Machine-learning estimates for materials that may not exist

According to ML-r²SCAN+rVV10, AcLa7Te12 (I4/m, no. 87) has a cohesive energy including spin-orbit coupling of 4.83 eV atom⁻¹.
According to ML-r²SCAN+rVV10 shifted to the HSE06 gap, Rb2Tb2SeS3 (P3m1, no. 156) has a birefringence (λ = 589 nm) of 0.115.
At the ML-r2SCAN level, Y3Be3PtCuAg (P-6, no. 174) shows a position of the reflectivity dip of 444 nm.
At the ML-r2SCAN level, MgSc5Os2Rh2 (P2/c, no. 13) shows a ħω_p (intraband, unscreened) of 3.07 eV.
According to ML-r2SCAN, TiRhCoGa (Pmmm, no. 47) has a L* of 76.7.
According to ML-r2SCAN, RbMg2InS4 (I-42m, no. 121) has a hole density-of-states effective mass of 4.3 mₑ.
According to ML-r2SCAN, Ba4GaFe3 (Pmm2) has a cohesive energy including spin-orbit coupling of 2.95 eV atom⁻¹.
At the ML-r²SCAN+U level, Pb3CrO6 (R-3, no. 148) (at 300 kelvin) shows a median relaxation time of heat-carrying phonons of 10.5 ps.
At the ML-r²SCAN+rVV10 level, Y3Au3As4 (I-43d, no. 220) (at 300 kelvin) shows a wavenumber below which vibrational modes carry 90% of the heat current of 82 cm-1.
According to ML-r²SCAN+rVV10, Li2TeBr6 (P-31m, no. 162) has an energy separation to the next conduction band of 0.07 eV.
According to ML-r2SCAN, Y3RhAl (C2/m, no. 12) has a r.m.s. Fermi speed of 2.70 ×10⁵ m/s.
According to ML-r²SCAN+U shifted to the HSE06 gap, CoTl3(VO4)4 (Pm) has a birefringence (λ = 589 nm) of 0.166.
According to ML-r²SCAN+rVV10, Ni2HgAs2 (R3m, no. 160) has a cohesive energy of the solid of 3.42 eV atom⁻¹.
According to ML-HSE06 + spin-orbit coupling, the InxAl1−xN (x = 0.1875)/AlN interface on GaN(10−10) has a predicted Eg(second layer) of 4.82 eV.
At the ML-r²SCAN+rVV10 shifted to the HSE06 gap level, K2MgGeSe4 (I-42m, no. 121) shows a refractive index n in the crystallographic c direction at λ = 589 nm of 2.47.
At the ML-r2SCAN level, In3Ga3HgSe8 (P-4) shows an electron eff. mass (ab plane) of 0.171 mₑ.